Surrogate-model predictions

[ML-estimated r²SCAN+rVV10] LaMg2(111) [Fd-3m]/LaCu2(0001) [P6/mmm] stack: ideal work of separation = 2.43 J m⁻²
[ML-estimated r²SCAN+rVV10] P63/mmc Be(0001) on I4/mcm W2B(211): ideal work of separation = 4.26 J m⁻²
[ML-estimated r²SCAN+rVV10] lanthanum(0001) [P63/mmc]/xenon(111) [Fm-3m] stack (remark: this method failed a lab check: work of separation): ideal work of separation = 0.14 J m⁻²
[ML-estimated r²SCAN+rVV10] SrAgP(10-10) [P63/mmc]/Ba2ZrO4(001) [I4/mmm] stack: ideal work of separation = 0.81 J m⁻²
[ML-estimated r²SCAN+rVV10] iron(110) deposited on Ti-terminated Ti2AlC(0001) (211 MAX structure) (remark: this method has passed no lab check, and failed one on pairs that react): ideal work of separation = 4.76 J m⁻²
[ML-estimated r²SCAN+rVV10] hafnium(0001) deposited on Al2SiO5(001) (andalusite structure) (remark: this method failed a lab check: a work of adhesion's change between two substrates): ideal work of separation = 2.04 J m⁻²
[ML-estimated r²SCAN+rVV10] Ba2ZrO4(001) [I4/mmm]/cadmium oxide (100) [Fm-3m] stack: ideal work of separation = 0.79 J m⁻²
[ML-estimated r²SCAN+rVV10] titanium aluminide (110) [P4/mmm]/CaMg2Sb2(0001) [P-3m1] stack (remark: this method failed a lab check: work of separation): ideal work of separation = 1.36 J m⁻²
[ML-estimated r²SCAN+rVV10] yttrium dihydride (111) [Fm-3m]/rubidium oxide (111) [Fm-3m] stack (remark: this method failed a lab check: work of separation): ideal work of separation = 0.26 J m⁻²
[ML-estimated r²SCAN+rVV10] lead(100) [Fm-3m]/sodium(111) [Im-3m] stack: ideal work of separation = 0.86 J m⁻²
[ML-estimated r²SCAN+rVV10] Pd7Se4(010) [P21212]/Ti2InN(0001) [P63/mmc] stack: ideal work of separation = 4.23 J m⁻²
[ML-estimated r²SCAN+rVV10] dicobalt silicide (100) [Pnma]/gadolinium antimonide (100) [Fm-3m] stack: ideal work of separation = 2.73 J m⁻²
[ML-estimated r²SCAN+rVV10] niobium tetratelluride (111) [P4/mcc]/tin(110) [I41/amd] stack: ideal work of separation = 0.73 J m⁻²
[ML-estimated r²SCAN+rVV10] copper monotelluride (001) [Pmmn]/OsAl2(110) [I4/mmm] stack (remark: this method failed a lab check: work of separation): ideal work of separation = 1.41 J m⁻²
[ML-estimated r²SCAN+rVV10] scandium diboride (11-20) [P6/mmm]/NbGa3(112) [I4/mmm] stack: ideal work of separation = 3.3 J m⁻²
[ML-estimated r²SCAN+rVV10] Pm-3m Ti3AlC(100) on Fm-3m BaSe(100) (remark: this method failed a lab check: work of separation): ideal work of separation = 0.89 J m⁻²
[ML-estimated r²SCAN+rVV10] aluminum(100) [Fm-3m]/zirconium trialuminide (101) [I4/mmm] stack: ideal work of separation = 2.54 J m⁻²
[ML-estimated r²SCAN+rVV10] discandium carbide (10-10) [P-3m1]/strontium orthovanadate (0001) [R-3m] stack (remark: this method failed a lab check: work of separation): ideal work of separation = 1.61 J m⁻²
[ML-estimated r²SCAN+rVV10] cobalt(0001) deposited on SrVO3(110) (cubic perovskite structure) (remark: this method has passed no lab check, and failed one on pairs that react): ideal work of separation = 1.53 J m⁻²
[ML-estimated r²SCAN+rVV10] titanium hydride (112) [I4/mmm]/calcium zirconate (010) [Pnma] stack (remark: this method failed a lab check: work of separation): ideal work of separation = 1.31 J m⁻²
[ML-estimated r²SCAN+rVV10] nickel chloride (0001) [R-3m]/chromium triiodide (0001) [R-3] stack: ideal work of separation = 0.3 J m⁻²
[ML-estimated r²SCAN+rVV10] P63/mmc Tm(10-10) on Pm-3n V3Sn(100): ideal work of separation = 3.04 J m⁻²
[ML-estimated r²SCAN+rVV10] P63/mmc Hf(10-11) on Fm-3m Cu(111): ideal work of separation = 3.69 J m⁻²
[ML-estimated r²SCAN+rVV10] LaPb3(110) [Pm-3m]/SiGe(110) [F-43m] stack (remark: this method failed a lab check: work of separation): ideal work of separation = 1.65 J m⁻²